Machine-learning estimates, not calculations

estimated r²SCAN+rVV10 gives ZnF2 (100)/BaTe (100) a work of interfacial separation of 0.6 J/m2.

estimated r²SCAN+rVV10 predicts that R-3m B13C2(01-15) on P4/nmm ThOTe(001) (remark: this method failed a lab check: work of separation) has a work of interfacial separation of 1 J/m2.

estimated r²SCAN+rVV10 predicts that ZrW2 (100)/NbTe2 (20-1) has a work of interfacial separation of 2.2 J/m2.

estimated r²SCAN+rVV10 predicts that TiRu (110)/Bi2Te2Se (0001) (remark: this method failed a lab check: work of separation) has a work of interfacial separation of 1.7 J/m2.

estimated r²SCAN+rVV10 predicts that Pm-3m LaCd(111) on Fd-3m ZrW2(111) has a work of interfacial separation of 3.7 J/m2.

estimated r²SCAN+rVV10 gives SiO2 (100) [P41212]/CaO (100) a work of interfacial separation of 2.3 J/m2.

estimated r²SCAN+rVV10 predicts that P4/mmm TaRu(101) on P4/mmm MnIr(112) has a work of interfacial separation of 4.5 J/m2.

estimated r²SCAN+rVV10 gives Pnnm Pd2B(101) on P63/mmc Hf(0001) a work of interfacial separation of 4.4 J/m2.

estimated r²SCAN+rVV10 predicts that Fd-3m LaPt2(110) on P21/c LaTaO4(001) (remark: this method failed a lab check: work of separation) has a work of interfacial separation of 1.7 J/m2.

estimated r²SCAN+rVV10 predicts that Im-3m Nb(100) on Pnma LaLuO3(001) (remark: this method failed a lab check: work of separation) has a work of interfacial separation of 2.3 J/m2.

estimated r²SCAN+rVV10 predicts that DyH2 (111)/Ti6Ge5 (010) has a work of interfacial separation of 2 J/m2.

estimated r²SCAN+rVV10 gives Fm-3m TiN(100) on P42/mnm CoGa3(100) a work of interfacial separation of 1.6 J/m2.

estimated r²SCAN+rVV10 gives ZrSiSe (001)/SrSn (010) a work of interfacial separation of 0.8 J/m2.

estimated r²SCAN+rVV10 gives RuS2 (100)/ZnSiAs2 (100) a work of interfacial separation of 1 J/m2.

estimated r²SCAN+rVV10 predicts that hexagonal C (0001)/TiS3 (001) (remark: this method failed a lab check: work of separation) has a work of interfacial separation of 0.3 J/m2.

estimated r²SCAN+rVV10 predicts that hexagonal C (0001)/CaGa4O7 (20-1) (remark: this method failed a lab check: work of separation) has a work of interfacial separation of 0.3 J/m2.

estimated r²SCAN+rVV10 predicts that NaCl (100)/RuAs2 (101) has a work of interfacial separation of 0.4 J/m2.

estimated r²SCAN+rVV10 predicts that BaMg2Bi2 (10-11)/Tm2O2S (01-11) has a work of interfacial separation of 0.7 J/m2.

estimated r²SCAN+rVV10 predicts that W2C (010)/SrMnO3 (111) (remark: this method failed a lab check: work of separation) has a work of interfacial separation of 3.5 J/m2.

estimated r²SCAN+rVV10 gives Pm-3m ScPd3(100) on P21/m Y2S3(10-1) (remark: this method failed a lab check: work of separation) a work of interfacial separation of 1.2 J/m2.

estimated r²SCAN+rVV10 predicts that R-3m PtCoO2(0001) on R-3 ZnGeO3(0001) (remark: this method failed a lab check: work of separation) has a work of interfacial separation of 2.8 J/m2.

estimated r²SCAN+rVV10 gives Ta2Te3 (20-1)/Nb3B2 (111) a work of interfacial separation of 1.6 J/m2.

estimated r²SCAN+rVV10 predicts that CoAl (110) deposited on rutile-structured GeO2 (100) (remark: this method failed a lab check: a work of adhesion's change between two substrates) has a work of separation (WoS) of 1.6 J/m2.

estimated r²SCAN+rVV10 gives Pm-3m HoHg(100) on P4/mmm MnIr(110) a work of interfacial separation of 3.5 J/m2.